# A fitted model's guesses for materials that may not exist (not calculations)

According to ML-r2SCAN + spin-orbit coupling, Cu$_{2}$MgGeTe$_{3}$Se in Cm has a valence spin splitting of 28.41 meV.

According to ML-r2SCAN + spin-orbit coupling, Sc(NO$_{3}$)$_{3}$·5H$_{2}$O in P$\bar{1}$ has a valence spin splitting coefficient α of 0.0000 eV Å.

At the ML-HSE06 level, Sn$_{2}$O$_{3}$ in P2$_{1}$/c shows a refractive index of 2.22.

At the ML-r2SCAN+rVV10 level, CsKTl2Br8 in I-4 shows a distance to the next conduction band of 0.74 eV.